# Learned estimates of DFT results for materials that may not exist

a-Te10Si13Se77
functional: an ML model of a learned potential
density ρ: 3.93 g/cm³

amorphous 49La2O3–31Ta2O5–20Al2O3 (mol%)
functional: an ML model of a learned potential
density ρ: 6.09 g/cm³

a-Ge34Sb9Te49Se8
functional: an ML model of a learned potential
density ρ: 5.45 g/cm³

amorphous 82.4SiO2–12.9Sc2O3–4.7La2O3 (mol%)
functional: an ML model of a learned potential
density ρ: 2.83 g/cm³

a-Ge12Sb17Se71
functional: an ML model of a learned potential
density ρ: 4.58 g/cm³

a-Se22Ta13S65
functional: an ML model of a learned potential
density ρ: 3.29 g/cm³

amorphous S60Sc35La5 oxide
functional: an ML model of a learned potential
density ρ: 3.25 g/cm³

amorphous Si55Al26Y19 oxide
functional: an ML model of a learned potential
density ρ: 2.93 g/cm³